Source of all values: a machine-learned model estimating the named method's output, not calculations or measurements. Some random noise has been added.

Checked the ML-predicted HSE06 interstitial trapping energy (energy before capture minus energy after, neutral charge states throughout) for the ZnV complex in germanium after capturing a single Zr interstitial and got 3.28 eV.
Note that the ML-predicted HSE06 pair binding energy for neutral pair from neutral constituents (positive = bound) for Zn on a lattice site adjacent to the Co interstitial in germanium is 1.0 eV.
Result for a monovacancy with one Sb substituted in its first shell in diamond-cubic Ge (Fd-3m) with one Au atom in an interstitial position attached, ML-predicted HSE06 level, capture energy (drop in energy on adding one neutral interstitial to the neutral cluster): 4.13 eV.
Result for P on Ge's site next to Ru on Ge's site in diamond-cubic Ge (Fd-3m), ML-predicted HSE06 level, binding energy of the complex (energy released on pairing) for neutral pair from neutral constituents: 1.6 eV.
In the ML-predicted HSE06 description of a Na–Ta defect pair (Na_Si–Ta_Si) in zinc-blende GeSi (chemically ordered alloy), the pairing energy (energy released on pairing) for neutral pair from neutral constituents is about 1.3 eV.
For a single MgAlV defect in diamond-cubic Ge (Fd-3m), ML-predicted HSE06 gives the total neutral-cluster binding energy as 1.99 eV.
Based on ML-predicted HSE06, the binding energy (positive if they attract) (between neutral defects) for Na on a lattice site neighboring interstitial vanadium in diamond-cubic Ge (#227) is estimated at about 2.6 eV.
In the case of a complex of one vacancy and two Si and one Al on adjoining lattice sites in diamond-cubic Ge (remark: all defects neutral), the overall binding energy from ML-predicted HSE06 is about 1.2 eV.
With exchange and correlation described by ML-predicted HSE06, the pair binding energy (positive if bound) for neutral pair from neutral constituents for Ca_Si-Y_Si in diamond cubic elemental silicon is about 2.2 eV.
The short answer is that the ML-predicted HSE06 binding energy for neutral pair from neutral constituents (isolated defects minus complex) for a defect pair of interstitial H and La on a lattice site in diamond cubic silicon is 2.4 eV.
ML-predicted HSE06 | a single Ta interstitial added to a dopant-vacancy complex of composition Zn2V in diamond cubic Si (Fd-3m) | trap binding energy (last interstitial only, all species neutral, positive if trapped) | about 2.33 eV
As for a vacancy with two Mg and two B on neighbouring lattice sites in silicon, the cluster binding energy (isolated neutral vacancy and dopants minus the neutral cluster) with ML-predicted HSE06 comes out at 4.6 eV.
With ML-predicted HSE06, the stepwise interstitial binding energy for the Mn interstitial bound to a vacant site bordered by one Sn in substitutional positions in diamond cubic elemental silicon (remark: all defects neutral) is 2.19 eV.
Note on a single C2V defect in diamond-cubic Ge after capturing a single Mn interstitial: trap binding energy (last interstitial only, all species neutral, positive if trapped) with ML-predicted HSE06 is 4.29 eV.
The short answer is that the ML-predicted HSE06 binding energy of the complex (positive = bound) for neutral pair from neutral constituents for a defect pair of a hafnium atom occupying a germanium lattice site and a vanadium atom occupying a silicon lattice site in zinc-blende GeSi (compositionally ordered alloy) is about 2.27 eV.
With ML-predicted HSE06, the Eb (energy released on pairing) for neutral defects for a defect pair of a substitutional boron dopant and a scandium interstitial defect in elemental silicon-I is 1.49 eV.
The sequential binding energy (energy with which the preformed neutral cluster holds one further neutral interstitial) obtained with ML-predicted HSE06 for a vacancy with one S on neighbouring lattice sites in diamond cubic Si with the Ru_i defect attached is about 3.4 eV.
